This document contains no calculations or measurements, only machine-learned estimates of what each named method would give. Some random noise has been added.

Property: energy of segregation (dopant at the optimal interface site minus dopant in the semiconductor); system: the amorphous Ho2Si2O7/Si(001) heterointerface hosting N on a host lattice site (remark: an idealized interface; a learned potential made the glass); estimated r2SCAN value: -1.69 eV.
Density functional theory with estimated HSE06 puts the neutral-pair binding energy (positive when the pair is more stable than its separate neutral parts) for one N atom in an interstitial position directly beside the N_i defect in θ-Al2O3 at 3.8 eV.
In the estimated r2SCAN+rVV10 description of Au(111) on rutile-type OsO2(110) with C at 0.17 monolayer coverage where the two meet (remark: this method has passed no lab check, and failed one on pairs that react), the work of adhesion (energy per area to part the interface into relaxed surfaces, leaving the impurity where the energy is lower) is 1.0 J/m².
When an extra Pt atom between lattice sites attached to a dopant-vacancy complex of composition P3V in Ge (Fd-3m) (remark: all defects neutral) is treated with estimated HSE06, the interstitial-to-cluster binding energy is 4.2 eV.
Estimated HSE06 predicts the pair stabilization energy (energy saved by combining two neutral defects into a neutral complex) for BAs (F-43m) in which the V_As defect has captured a single Cl interstitial to be 6.5 eV.
In the estimated HSE06 description of the F-on-Ge substitution in the first coordination shell of one S atom in an interstitial position in SiGe, ordered as zinc blende (the real alloy is random), the neutral-state binding energy is 3.8 eV.
When ZrO2(101) (tetragonal zirconia structure) covered first with 4.4 atoms/nm² of Zr and then with Ni(111) (remark: this method failed a lab check: a work of adhesion's change between two substrates) is treated with estimated r2SCAN+rVV10, the work of separation (relaxed separated slabs minus the joined interface, per unit area, with the impurity on its preferred side) is about 1.60 J/m2.
When the Bi(0001)/LaB6(111) (calcium hexaboride structure) interface after the addition of O at a coverage of 1.14 ML (remark: not checked against measurements) is treated with estimated r2SCAN, the film-substrate work of separation (including relaxation, with the impurity remaining on the surface where it is more stable) is 0.13 J/m2.
